Machine-learning estimates, not calculations

We ran surrogate r2SCAN+rVV10 on Ia-3 In2O3(100) on Fm-3m CaO(100) and found that its W_sep is 1.11 J m⁻². We ran surrogate r2SCAN+rVV10 on tetragonal CuAu(110)/4H-CdBr2(0001) (remark: this method failed a lab check: work of separation) and found that its W_sep is 0.37 J m⁻². We ran surrogate r2SCAN+rVV10 on P21/c La2Si2O7(001) on Pnma AlO2H(100) and found that its W_sep is 0.96 J m⁻². When I-4 Ni3P(110) on P63/mmc Tm(10-11) is calculated with surrogate r2SCAN+rVV10, the W_sep is 3.64 J m⁻². We ran surrogate r2SCAN+rVV10 on P63/mmc Ti2AlN(0001) on P63/m Nb3Te4(10-10) and found that its W_sep is 2.31 J m⁻². When cubic LaCd(100)/cubic NbC(100) is calculated with surrogate r2SCAN+rVV10, the W_sep is 2.11 J m⁻². When P-421m BaS3(100) on Pnma Ca2GeO4(101) is calculated with surrogate r2SCAN+rVV10, the W_sep is 0.95 J m⁻². We ran surrogate r2SCAN+rVV10 on rhombohedral HgIn(01-12)/SiO2(101) [I-42d] (remark: this method failed a lab check: work of separation) and found that its W_sep is 1.52 J m⁻². When body-centered tetragonal In(001)/tetragonal Mo2B(211) is calculated with surrogate r2SCAN+rVV10, the W_sep is 2.58 J m⁻². When hexagonal Cd(10-10)/orthorhombic Y3Ge5(011) is calculated with surrogate r2SCAN+rVV10, the W_sep is 1.35 J m⁻². When P213 CoSi(100) on Pnma Sr3SiO(010) is calculated with surrogate r2SCAN+rVV10 (remark: this method failed a lab check: work of separation), the W_sep is 1.55 J m⁻². When L12 HfIr3(100)/TiSi2(111) [Fddd] is calculated with surrogate r2SCAN+rVV10, the W_sep is 5.33 J m⁻². When tetragonal Ba2ZrO4(001)/tetragonal AlInP2(100) [zincblende (110)] is calculated with surrogate r2SCAN+rVV10, the W_sep is 0.83 J m⁻². When tetragonal Ta4N5(001)/cubic HfRu(100) is calculated with surrogate r2SCAN+rVV10, the W_sep is 4.08 J m⁻². We ran surrogate r2SCAN+rVV10 on L12 NbIr3(100)/scheelite-type CaZnF4(001) (remark: this method failed a lab check: work of separation) and found that its W_sep is 2.02 J m⁻². We ran surrogate r2SCAN+rVV10 on cubic V3Sb(100)/body-centered tetragonal In(110) and found that its W_sep is 2.32 J m⁻². We ran surrogate r2SCAN+rVV10 on Pm-3m TmMg(110) on F-43m SiC(110) (remark: this method failed a lab check: work of separation) and found that its W_sep is 3.45 J m⁻². We ran surrogate r2SCAN+rVV10 on C15 HfMo2(110)/tetragonal Zr3Si(100) and found that its W_sep is 4.4 J m⁻². We ran surrogate r2SCAN+rVV10 on trigonal CaZn2P2(0001)/cubic RuSi(100) and found that its W_sep is 1.96 J m⁻². We ran surrogate r2SCAN+rVV10 on cubic Rb2S(111)/tetragonal BaTe3(101) and found that its W_sep is 0.3 J m⁻². When L12 Ni3Si(110)/tetragonal Bi2O2Te(103) is calculated with surrogate r2SCAN+rVV10 (remark: this method failed a lab check: work of separation), the W_sep is 2.11 J m⁻². We ran surrogate r2SCAN+rVV10 on the Al3Sc(111)–Mg-terminated KMgF3(001) interface (remark: this method failed a lab check: a work of adhesion's change between two substrates) and found that its W_sep is 0.57 J m⁻². When cubic LaTe(100)/orthorhombic Pd7Se4(100) is calculated with surrogate r2SCAN+rVV10, the W_sep is 2.22 J m⁻². We ran surrogate r2SCAN+rVV10 on Pm-3m MgAu(100) on Pm-3m SrMg(100) and found that its W_sep is 2.46 J m⁻². We ran surrogate r2SCAN+rVV10 on rhombohedral RbSmO2(10-14)/orthorhombic YAlO3(001) and found that its W_sep is 1 J m⁻². When TaN(10-11) [P-62m]/tetragonal Ti5Te4(110) is calculated with surrogate r2SCAN+rVV10, the W_sep is 1.45 J m⁻². When cubic ZrRh3(100)/MoSi2-type TaNi2(112) is calculated with surrogate r2SCAN+rVV10, the W_sep is 5.13 J m⁻². When hexagonal Hf(10-10)/rhombohedral PtTe(0001) is calculated with surrogate r2SCAN+rVV10, the W_sep is 2.26 J m⁻². We ran surrogate r2SCAN+rVV10 on tetragonal Co2B(110)/SiO2(001) [I-42d] (remark: this method failed a lab check: work of separation) and found that its W_sep is 2.05 J m⁻². When Ir(001) on BeO(10−10) (wurtzite structure) is calculated with surrogate r2SCAN+rVV10 (remark: this method failed a lab check: a work of adhesion's change between two substrates), the W_sep is 1.01 J m⁻². We ran surrogate r2SCAN+rVV10 on hexagonal AlB2(10-12)/hexagonal MnBi(10-10) and found that its W_sep is 1.68 J m⁻². We ran surrogate r2SCAN+rVV10 on tetragonal ZrSiSe(001)/hexagonal YCuO2(10-10) (remark: this method failed a lab check: work of separation) and found that its W_sep is 0.89 J m⁻².